# Neural-network predictions for materials that may not exist (not calculations)

Task: estimate the ML-HSE06 + spin-orbit coupling result for an In0.5Ga0.5As0.1875P0.8125/In0.9375Al0.0625P heterostructure, coherently strained to (001)-oriented GaAs0.5P0.5.
Answer: estimated band gap of In0.9375Al0.0625P 1.51 eV

Q: What does ML-HSE06 + spin-orbit coupling give for a Ge/ZnS0.375Se0.625 heterostructure, coherently strained to (110)-oriented Hg0.25Mg0.75S?
A: The estimated band gap of ZnS0.375Se0.625 is 2.26 eV.

Q: What does ML-HSE06 + spin-orbit coupling give for an Al0.5625Ga0.4375N/In0.375Al0.625N heterostructure, coherently strained to (10−10)-oriented GaN?
A: The estimated band gap of In0.375Al0.625N is 2.82 eV.

Task: estimate the ML-HSE06 + spin-orbit coupling result for In0.1875Ga0.8125As0.6875Sb0.3125/In0.0625Al0.9375P0.5625Sb0.4375 on GaAs(001).
Answer: estimated band gap of In0.0625Al0.9375P0.5625Sb0.4375 1.23 eV

Q: What does ML-HSE06 + spin-orbit coupling give for In0.5625Ga0.4375As/InAs0.3125P0.6875 on InP(110)?
A: The estimated band gap of InAs0.3125P0.6875 is 1.04 eV.

Q: What does ML-HSE06 + spin-orbit coupling give for Al0.5625Ga0.4375Sb/GaP0.3125Sb0.6875 on InP(001)?
A: The estimated band gap of GaP0.3125Sb0.6875 is 0.86 eV.

Q: What does ML-HSE06 + spin-orbit coupling give for an In0.6875Al0.3125As0.5625P0.4375/In0.5625Al0.1875Ga0.25As heterostructure, coherently strained to (110)-oriented GaSb?
A: The estimated band gap of In0.5625Al0.1875Ga0.25As is 0.406 eV.

Q: What does ML-HSE06 + spin-orbit coupling give for an Al0.75Ga0.25Sb/GaAs0.125Sb0.875 heterostructure, coherently strained to (001)-oriented In0.25Al0.75As?
A: The estimated band gap of GaAs0.125Sb0.875 is 0.635 eV.